Values estimated by a neural network for known or invented materials (not simulated directly):

We ran ML-r²SCAN+rVV10 on K3HBr2 (P-3m1) and found that its energy of formation is -1.40 eV per atom. We ran ML-r²SCAN+rVV10 on Ir(111)/W2C(101) (ζ-Fe2N structure) (remark: this method failed a lab check) and found that its work of separation is 4.64 J/m².